Surrogate-model predictions

At the ML-estimated HSE06 level, Zn substituting for Sn directly beside C substituting for Sn in tetragonal rutile SnO2 (remark: shallow levels aren't counted) shows a transition level above valence band (0/-1) of 1.23 eV.
At the ML-predicted r2SCAN level, Ca(i) with charge +2 in GeO2 [P42/mnm] (rutile) shows a diffusion barrier of 0.45 eV.
At the ML-estimated HSE06 level, the nearest-neighbour pair of P on the N sublattice and the Mg-on-B substitution in BN [F-43m] shows a binding energy (attraction positive) for Mg_B(-1) + P_N(0) → Mg_B–P_N(-1) of -0.82 eV.
At the ML-predicted HSE06 level, Be at a site normally held by Hf and W occupying one Hf site on neighbouring sites in HfZrO4 [Pc] (an ordered alloy) (remark: shallow levels aren't counted) shows a transition level above valence band (-2/-3) of 4.98 eV.
According to ML-estimated HSE06, carbon at a copper site next to an extra, interstitial chlorine atom in cuprite Cu2O has an equilibrium binding energy at the conduction band's bottom of 0.61 eV.
According to estimated HSE06, a complex of the Br-on-O substitution and the N-on-O substitution at nearest-neighbour separation in hexagonal La2O3 has a binding energy of the complex formed via Br_O(+1) + N_O(-1) → Br_O–N_O(0) of 0.31 eV.
At the ML-estimated r2SCAN level, O_int in the -2 charge state in BAs (zinc-blende) shows a diffusion barrier of 1.89 eV.
At the ML-estimated HSE06 level, an As atom occupying a N site next to a N_i interstitial in wurtzite AlN shows a neutral-state association energy of 0.61 eV.
According to ML-HSE06, the 1NN complex of the Ca-on-Ti substitution with Al substituting for Ti in anatase TiO2 has a binding energy of the +1 complex of 0.85 eV.
At the ML-DFT-HSE06 level, Hf on O's site next to interstitial vanadium (V, which isn't a vacancy) in HfO2 [Pca21] (remark: shallow levels aren't counted) shows a (1+/0) CTL above the VBM of 4.21 eV.
At the surrogate HSE06 level, the V_Zr-N_i pair in monoclinic ZrO2 shows a binding energy of the -2 complex of 4.12 eV.
According to estimated HSE06, a nearest-neighbor pair of a missing F atom and a N atom occupying a F site in CaF2 [Fm-3m] (remark: shallow levels aren't counted) has a +3/+2 charge-state transition energy above the VBM of 1.69 eV.
At the ML-HSE06 level, Ga-site Lu with an adjacent Ga vacancy [-3] in GaP (zinc-blende) shows a migration enthalpy of 2.33 eV.
According to ML-estimated HSE06, C at a site normally held by Ge with Sb at a site normally held by Ge as its nearest neighbour in Ge-I has a binding energy (positive if they attract) (Fermi level at the valence band's top) of -0.05 eV.
At the ML-estimated HSE06 level, a complex of an arsenic atom occupying a nitrogen site and arsenic in place of one silicon atom in beta-Si3N4 (remark: shallow levels aren't counted) shows a ε(+2/+1) − E_V of 0.21 eV.
According to ML-predicted HSE06, C at a site normally held by S in the first coordination shell of Al occupying one Mo site in molybdenite (MoS2) [P63/mmc] has a binding energy for E_F pinned at the conduction band's bottom of -0.65 eV.
According to ML-HSE06, Hf on the Cd sublattice next to the P-on-Te substitution in cubic CdTe has an energy gain upon Hf_Cd(+2) + P_Te(-1) → Hf_Cd–P_Te(+1) of 0.84 eV.
According to surrogate HSE06, the Br_O–V_O complex, q = +1 in SnO (tetragonal) has a rate-limiting migration barrier of 2.18 eV.
At the ML-estimated HSE06 level, interstitial Ni directly beside B occupying one C site in diamond shows a binding energy (positive if they attract) (B_C(-1) + Ni_i(0) → B_C–Ni_i(-1)) of 0.25 eV.
At the surrogate HSE06 level, the Li_Ga-Cu_i pair in wurtzite GaN shows an energy gain upon Li_Ga(-1) + Cu_i(+1) → Li_Ga–Cu_i(0) of 2.93 eV.
According to ML-HSE06, Ag substituting for Ga paired with an O interstitial in cubic GaAs has a binding energy (positive if they attract) (Ag_Ga(-1) + O_i(0) → Ag_Ga–O_i(-1)) of 0.11 eV.
According to estimated HSE06, substitutional Ti on the In sublattice beside N in place of one O atom in bixbyite In2O3 has a pair binding energy at total charge +5 of -1.03 eV.
According to ML-predicted HSE06, the +1 state of vacancy-mediated In_C (V_C partner) in SiC (3C) has a migration barrier of 7.23 eV.
According to ML-estimated HSE06, mobile interstitial Zr, q = +2 in Y3Al5O12 (garnet) has a long-range migration barrier of 1.43 eV.
According to estimated HSE06, substitutional Ge on the Si site directly beside a single Re atom replacing Si in hafnon (HfSiO4) has a binding energy of the pair in charge state 0 of 0.02 eV.
According to surrogate HSE06, Na occupying one Al site paired with a single Mg atom replacing Al at nearest-neighbour distance in alpha-Al2O3 (remark: shallow levels aren't counted) has a E(+2/+1) − E_VBM of 0.24 eV.
At the surrogate HSE06 level, the Cl-on-O substitution as a nearest neighbour of Cl at a site normally held by N in Si2N2O [Cmc21] shows an energy gain upon Cl_N(0) + Cl_O(-1) → Cl_N–Cl_O(-1) of 0.6 eV.
According to ML-predicted HSE06, a single Be atom replacing In in the first coordination shell of a single O vacancy in InGaZnO4 [P2/m] (an ordered alloy) has a binding energy (positive if they attract) (Be_In(-1) + v_O(+2) → Be_In–v_O(+1)) of 1.45 eV.
According to surrogate HSE06, a nearest-neighbor pair of a V_Ga vacancy and germanium replacing an indium atom in CuAu-type InGaAs2 (an ordered alloy) (remark: shallow levels aren't counted) has a transition level above valence band (-1/-2) of 0.35 eV.
According to estimated r2SCAN, Co in interstitial configuration with charge +2 in ZnSe [F-43m] (zinc-blende) has a diffusion barrier of 0.41 eV.
According to estimated HSE06, substitutional P on the Si sublattice paired with a Co interstitial in SiGe, ordered as zinc blende (the real alloy is random) has a binding energy of the neutral pair of 0.31 eV.
At the ML-HSE06 level, a Si_Ga substitution beside a Ca atom occupying a Ga site in β-Ga2O3 [C2/m] shows a pair binding energy (Ca_Ga(-1) + Si_Ga(+1) → Ca_Ga–Si_Ga(0)) of 0.56 eV.